Fm-3m ZrO2(111) on Pnna BiNbO4(010) was studied in ML-r2SCAN+rVV10, where its interface dipole equals 0.4 eV.